Estimates, from a fitted model

# ML-estimated band gap energy [eV]; ML-estimated formation enthalpy [eV/atom]
SrZn3O4 = 3.39, -2.09
K0.63Na0.37ClO4 [F-43m, cubic] = 7.75, -0.69
Br3La3O6W [P6_3/m, hexagonal] = 3.59, -3.03
NaInS1.88Se0.12 = 2.85, -1.07
GePbS2 = 1.32, -0.47
Hf0.42Ti1.58O4 = 3.23, -3.37
Bi2O2S3Sr2 = 1.75, -1.65
Cs3TlZn2Br8 = 4.06, -1.55